Rough figures, taken from calculations and perturbed at random

Calculations on the W_Hf-V_O pair in Hf0.5Zr0.5O2 in hafnia's polar orthorhombic form, with Hf and Zr in alternate (001) planes with approximate HSE06 (remark: some electrons of W_Hf–v_O(-3) may be the host's own; some electrons of W_Hf(-3) may be the host's own) yield a reaction energy gain for W_Hf(-3) + v_O(0) → W_Hf–v_O(-3) of 1.72 eV. Calculations on the Sb_Si-F_i pair in silicon with approximate HSE06 yield a binding energy (positive if they attract) (Fermi level at mid-gap) of 0.34 eV. Calculations on the Al_Ga-N_O complex in crystalline InGaZnO4, with Ga and Zn ordered in rows with approximate HSE06 yield a binding energy of the pair in charge state -1 of -0.3 eV. Calculations on a complex of a vacant Si site and interstitial H in SiGe, ordered as zinc blende (the real alloy is random) with approximate HSE06 yield a binding energy (positive if they attract) (v_Si(-1) + H_i(+1) → v_Si–H_i(0)) of 1.39 eV.